According to ML-r2SCAN+rVV10 with HSE06 band edges, interstitial Na in Ag2In2Se3S [C2] (in the growth that favours it most) (remark: further charges may be stable) has a formation energy ΔE$_{f}$ with the Fermi level at the center of the bandgap of 0.86 eV.
According to ML-r2SCAN with HSE06 band edges, S on N's site in C3H16As2N2O8 [C2/c] (in the growth that favours it most) (remark: further charges may be stable) has a formation energy ΔE$_{f}$ with the Fermi level at the center of the bandgap of 2.21 eV.
According to ML-r2SCAN with HSE06 band edges, a vacant Co site in Co$_{5}$ZnO$_{6}$ [C2/m, monoclinic] (in the growth regime where the defect forms most readily) (remark: further charges may be stable) has a formation energy ΔE$_{f}$ with the Fermi level at the center of the bandgap of 0.30 eV.
At the ML-r2SCAN+rVV10 with HSE06 band edges level, Mg on Al's site in BaAgAlSe3 [P21/m] (in the growth that favours it most) (remark: further charges may be stable) shows a formation energy ΔE$_{f}$ with the Fermi level at the center of the bandgap of -0.41 eV.
At the ML-r2SCAN+rVV10 with HSE06 band edges level, a vacant Br site in CsInBr$_{3}$ [P$\bar{3}$, trigonal] (in the growth regime where the defect forms most readily) (remark: further charges may be stable) shows a formation energy ΔE$_{f}$ with the Fermi level at the center of the bandgap of 0.52 eV.
According to ML-r2SCAN with HSE06 band edges, a C-for-N substitution in Ga$_{3}$AlN$_{4}$ [Pm, monoclinic] (in the growth regime where the defect forms most readily) (remark: further charges may be stable) has a formation energy ΔE$_{f}$ with the Fermi level at the center of the bandgap of 2.06 eV.
According to ML-r2SCAN with HSE06 band edges, a Li interstitial defect in Ca$_{3}$ZrGe$_{2}$O$_{9}$ [P2$_{1}$/c, monoclinic] (in the growth regime where the defect forms most readily) (remark: further charges may be stable) has a formation energy ΔE$_{f}$ with the Fermi level at the center of the bandgap of 0.30 eV.
According to ML-r2SCAN+rVV10 with HSE06 band edges, a Sb-on-As antisite in Ca$_{6}$Sb$_{2}$AsP [P2$_{1}$/c, monoclinic] (in the growth regime where the defect forms most readily) (remark: further charges may be stable) has a formation energy ΔE$_{f}$ with the Fermi level at the center of the bandgap of 0.59 eV.
At the ML model of the study of a defect (r2SCAN, against HSE06's band edges) level, a W-for-Ag substitution in Ag$_{2}$ZnGeTeO$_{3}$ [Cm, monoclinic] (remark: further charges may be stable) shows an E$_{form}$ (mid-gap Fermi level, growth conditions favoring the defect) of 4.85 eV.
According to ML-r2SCAN+rVV10 with HSE06 band edges, a Sb-on-Te antisite in antimony telluride [Pnma, orthorhombic] (in the growth regime where the defect forms most readily) (remark: further charges may be stable) has a formation energy ΔE$_{f}$ with the Fermi level at the center of the bandgap of 0.37 eV.
At the ML-r2SCAN with HSE06 band edges level, a Ni-on-Na antisite in Na$_{2}$NiS$_{2}$ [Cmc2$_{1}$, orthorhombic] (in the growth regime where the defect forms most readily) (remark: further charges may be stable) shows a formation energy ΔE$_{f}$ with the Fermi level at the center of the bandgap of 0.92 eV.
At the ML-r2SCAN+rVV10 with HSE06 band edges level, a Tb-for-Cd substitution in HgCd$_{3}$Te$_{4}$ [P$\bar{4}$3m, cubic] (in the growth regime where the defect forms most readily) (remark: further charges may be stable) shows a formation energy ΔE$_{f}$ with the Fermi level at the center of the bandgap of 0.99 eV.
According to ML-r2SCAN with HSE06 band edges, an In-for-Cd substitution in cadmium sulfide [F$\bar{4}$3m, cubic] (in the growth regime where the defect forms most readily) (remark: further charges may be stable) has a formation energy ΔE$_{f}$ with the Fermi level at the center of the bandgap of -0.61 eV.
According to ML-r2SCAN with HSE06 band edges, interstitial H in YF3 [P63/m] (in the growth that favours it most) (remark: further charges may be stable) has a formation energy ΔE$_{f}$ with the Fermi level at the center of the bandgap of 1.78 eV.
At the ML-r2SCAN with HSE06 band edges level, Zn on Mg's site in MgZn3S4 [Pnnm] (in the growth that favours it most) (remark: further charges may be stable) shows a formation energy ΔE$_{f}$ with the Fermi level at the center of the bandgap of -0.05 eV.
According to an ML model of the study of a defect (r2SCAN+rVV10, against HSE06's band edges), a N interstitial defect in AlSiP [R3m, rhombohedral] (remark: further charges may be stable) has an E$_{form}$ (mid-gap Fermi level, growth conditions favoring the defect) of 3.15 eV.
According to ML-r2SCAN+rVV10 with HSE06 band edges, a vacant Ce site in CeSbTe$_{3}$ [P2/m, monoclinic] (in the growth regime where the defect forms most readily) (remark: further charges may be stable) has a formation energy ΔE$_{f}$ with the Fermi level at the center of the bandgap of 0.45 eV.
According to ML-r2SCAN with HSE06 band edges, an Al-for-Ga substitution in ZnGa$_{2}$SiAs$_{4}$ [I$\bar{4}$2m, tetragonal] (in the growth regime where the defect forms most readily) (remark: further charges may be stable) has a formation energy ΔE$_{f}$ with the Fermi level at the center of the bandgap of -0.02 eV.
According to ML-r2SCAN with HSE06 band edges, a Co-for-Mg substitution in wurtzite-stannite Cu$_{2}$MgSiS$_{4}$ (in the growth regime where the defect forms most readily) (remark: further charges may be stable) has a formation energy ΔE$_{f}$ with the Fermi level at the center of the bandgap of 0.16 eV.
At the ML-r2SCAN with HSE06 band edges level, a F-for-O substitution in lithium orthotantalate [C2/c, monoclinic] (in the growth regime where the defect forms most readily) (remark: further charges may be stable) shows a formation energy ΔE$_{f}$ with the Fermi level at the center of the bandgap of -0.37 eV.
According to an ML model of the study of a defect (r2SCAN, against HSE06's band edges), a H interstitial defect in Fe$_{6}$Re$_{4}$Ge$_{5}$O$_{25}$ [Cc, monoclinic] (remark: further charges may be stable) has an E$_{form}$ (mid-gap Fermi level, growth conditions favoring the defect) of 0.83 eV.
At the ML-r2SCAN+rVV10 with HSE06 band edges level, a Nb-for-Th substitution in β-thorium tetrachloride (in the growth regime where the defect forms most readily) (remark: further charges may be stable) shows a formation energy ΔE$_{f}$ with the Fermi level at the center of the bandgap of 1.52 eV.
At the ML model of the study of a defect (r2SCAN+rVV10, against HSE06's band edges) level, a Be interstitial defect in Sn$_{3}$GeTe$_{4}$ [R3m, rhombohedral] (remark: further charges may be stable) shows an E$_{form}$ (mid-gap Fermi level, growth conditions favoring the defect) of 2.13 eV.
At the ML-r2SCAN with HSE06 band edges level, Tb vacancy in TbBi2O4F [P4/mmm] (in the growth that favours it most) (remark: further charges may be stable) shows a formation energy ΔE$_{f}$ with the Fermi level at the center of the bandgap of 5.01 eV.